ML-r²SCAN+rVV10 gives amorphous silicon boron yttrium oxynitride (Si₀.₇₆B₀.₁₈Y₀.₀₆O₀.₅₁₃N₀.₉₁₂) (remark: a learned potential made the glass) an E of 166 GPa.

ML-r²SCAN+rVV10 predicts that a-Si₀.₆₉Al₀.₁₈La₀.₁₃O₁.₈₅ (remark: a learned potential made the glass) has an E of 71 GPa.

ML-r²SCAN+rVV10 predicts that a-ZrHfSiOx (Zr:Hf:Si = 48:38:14) (remark: a learned potential made the glass) has an E of 131 GPa.

ML-r²SCAN+rVV10 predicts that amorphous silicon hafnium zirconium oxynitride (Si₀.₆₃Hf₀.₁₉Zr₀.₁₈O₀.₇₄₃N₀.₈₃₈) (remark: a learned potential made the glass) has an E of 150 GPa.

ML-r²SCAN+rVV10 gives a-Zr₀.₄₁Si₀.₃₄Y₀.₂Hf₀.₀₅O₁.₉ (remark: a learned potential made the glass) an E of 107 GPa.

ML-r²SCAN+rVV10 gives a-P₀.₇₅B₀.₂₅O₂.₂₅ (remark: a learned potential made the glass) an E of 52.1 GPa.

ML-r²SCAN+rVV10 predicts that a-Te₀.₅₄Ge₀.₃₂S₀.₁₄ (remark: a learned potential made the glass) has an E of 21.5 GPa.

ML-r²SCAN+rVV10 predicts that amorphous Nb73Mg19Al8 oxide (remark: a learned potential made the glass) has an E of 80 GPa.

ML-r²SCAN+rVV10 gives a-Si₀.₅₄Ge₀.₃Hf₀.₁₆ (remark: a learned potential made the glass) an E of 102 GPa.

ML-DFT-r2SCAN predicts that Fe₀.₆₆P₀.₂₂Cr₀.₁₂ amorphous alloy (remark: a learned potential made the glass; the modulus is about 15% above a fully relaxed glass's) has an E of 144 GPa.

ML-r²SCAN+rVV10 predicts that amorphous Co64Ti18N18 at 2.751 g/cm³ (remark: a learned potential made the glass) has an E of 235 GPa.

ML-r²SCAN+rVV10 predicts that a-Sb₀.₅Se₀.₄₆S₀.₀₄ (remark: a learned potential made the glass) has an E of 21.2 GPa.

ML-r²SCAN+rVV10 predicts that a-Nb₀.₄₄Ga₀.₃₂W₀.₂₄O₂.₃ (remark: a learned potential made the glass) has an E of 51.3 GPa.

ML-DFT-r2SCAN gives amorphous Fe74B22Nb4 (remark: a learned potential made the glass; the modulus is about 15% above a fully relaxed glass's) an E of 179 GPa.

ML-r²SCAN+rVV10 gives a-Sb₀.₅Ge₀.₃₅S₀.₁₅ (remark: a learned potential made the glass) an E of 40.8 GPa.

ML-r²SCAN+rVV10 gives a-Al₀.₈₂Y₀.₁₁Ti₀.₀₇Ox (remark: a learned potential made the glass) an E of 148 GPa.